Estimates from a network trained on simulations (not calculations):

- ScPd2Ga deposited on Ge (111): ML-r2SCAN with HSE06 band edges (remark: this method failed a lab check) n-type barrier height 0.42 eV
- Ta3B4 on ZnTe(110): ML-r2SCAN with HSE06 band edges (remark: this method failed a lab check) n-type barrier height 0.95 eV
- HfNi2Si2 deposited on ZnTe (110): ML-r2SCAN with HSE06 band edges (remark: this method failed a lab check) n-type barrier height 1.15 eV
- Hf2Ga3 deposited on Cd2SeTe (001): ML-r2SCAN with HSE06 band edges (remark: this method failed a lab check) n-type barrier height 0.02 eV
- Zr3Cu4Si2 on SiGe(001): ML-r2SCAN with HSE06 band edges (remark: this method failed a lab check) n-type barrier height 0.47 eV
- PdBi2 deposited on Si (001), with Sr segregated at the interface: ML-r2SCAN with HSE06 band edges (remark: this method failed a lab check) n-type barrier height 0.48 eV
- TiZn3 deposited on CdTe (001): ML-r2SCAN with HSE06 band edges (remark: this method failed a lab check) n-type barrier height 0.40 eV
- ScNi on Cd2SeTe(001): ML-r2SCAN with HSE06 band edges (remark: this method failed a lab check) n-type barrier height -0.21 eV
- PtTe deposited on diamond (111): ML-r2SCAN with HSE06 band edges (remark: this method failed a lab check) n-type barrier height 4.03 eV
- TaB2 deposited on 4H-SiC (000-1): ML-r2SCAN with HSE06 band edges (remark: this method failed a lab check) n-type barrier height 0.34 eV
- Ti2Cu3 deposited on GaN (000-1): ML-r2SCAN with HSE06 band edges (remark: this method failed a lab check) n-type barrier height 0.63 eV
- Mg2Cu deposited on Ga2AsSb (001): ML-r2SCAN with HSE06 band edges (remark: this method failed a lab check) n-type barrier height -0.04 eV
- YPb2 deposited on Ge (111): ML-r2SCAN with HSE06 band edges (remark: this method failed a lab check) n-type barrier height 0.37 eV
- RuO2 deposited on InGaP2 (001): ML-r2SCAN with HSE06 band edges (remark: this method failed a lab check) n-type barrier height 0.93 eV
- LaH2 on AlGaAs2(001): ML-r2SCAN with HSE06 band edges (remark: this method failed a lab check) n-type barrier height 0.50 eV
- VB2 deposited on InAlP2 (001): ML-r2SCAN with HSE06 band edges (remark: this method failed a lab check) n-type barrier height 1.05 eV
- ZrRuSi deposited on AlN (0001): ML-r2SCAN with HSE06 band edges (remark: this method failed a lab check) n-type barrier height 2.68 eV
- Pd3Sn deposited on Si (111), with S segregated at the interface: ML-r2SCAN with HSE06 band edges (remark: this method failed a lab check) n-type barrier height 0.49 eV
- HfRh3 deposited on AlAs (001): ML-r2SCAN with HSE06 band edges (remark: this method failed a lab check) n-type barrier height 0.85 eV
- Y2Au deposited on 4H-SiC (000-1): ML-r2SCAN with HSE06 band edges (remark: this method failed a lab check) n-type barrier height 1.88 eV
- IrO2 on ZnO(000-1): ML-r2SCAN with HSE06 band edges (remark: this method failed a lab check) n-type barrier height 1.14 eV
- Ta3Sb deposited on ZnO (000-1): ML-r2SCAN with HSE06 band edges (remark: this method failed a lab check) n-type barrier height 0.20 eV
- VB2 deposited on Ga2AsP (001): ML-r2SCAN with HSE06 band edges (remark: this method failed a lab check) n-type barrier height 1.00 eV
- VGe2 on Si(110), with segregated Se: ML-r2SCAN with HSE06 band edges (remark: this method failed a lab check) n-type barrier height 0.34 eV